crystal; symmetry; method; remark; result
Ca₆PdAg₅ intermetallic; Cmmm; ML-r2SCAN; -; plasma frequency 5.59 eV
HoGa3(BO3)4; R32; ML-HSE06; -; electronic permittivity 3.20
Sc₄ZrSiO₄(AsO₄)₄; Cc; ML-G0W0 with spin-orbit coupling; -; estimated band gap 6.86 eV
interface of Al₀.₂₅Ga₀.₇₅As₀.₃₇₅P₀.₆₂₅ with AlAs₀.₅₆₂₅Sb₀.₄₃₇₅, coherently strained to (001)-oriented InP; -; ML-HSE06+SOC; this method failed a lab check; hole barrier from the first layer into the second 0.00 eV